A fitted model's guesses for known or invented materials:

Task: estimate the ML-HSE06 result for Mg8Cd3HgTe12 (space group C2/c).
Answer: predicted energy gap 2.22 eV

Task: estimate the ML-r2SCAN+rVV10 result for the S–Se antisite pair in SSeTc (space group P-1, triclinic) (charge: 0).
Answer: E_f (close antisite pair) 0.03 eV

Q: What does ML-r2SCAN+rVV10 give for the (40-1) face of Ag2HfSe3 (space group C2/m, monoclinic)?
A: The E_surf is 0.46 J/m².

Task: estimate the ML-r2SCAN with HSE06 band edges result for the Sr_i defect in AlO6Sc3 (space group Ia-3, cubic) (remark: further charges may be stable).
Answer: transition level ε(0/+) measured from the VBM 4.56 eV